These calculated values have been blurred a little, so none is exact.

The approximate HSE06 + SOC hole barrier from the first layer into the second for the ZnTe/CdTe₀.₃₇₅S₀.₆₂₅ heterojunction on GaSb(001) is 0.48 eV.
For the Ga₀.₂₅Al₀.₇₅N/Ga₀.₁₂₅Al₀.₈₇₅N heterojunction on AlN(0001) (remark: this method failed a lab check: barrier for holes), the hole barrier from the first layer into the second at the approximate HSE06 + SOC level of theory is about 0.2 eV.
Turning to the KTaO₃/CaSnO₃ heterojunction on KTaO₃(001), the approximate dielectric-dependent hybrid + SOC hole barrier from the first layer into the second amounts to 0.65 eV.
The hole barrier from the first layer into the second for the ZnSe/MgTe₀.₁₂₅S₀.₈₇₅ heterojunction on GaAs(001), according to approximate HSE06 + SOC, is 0.6 eV.
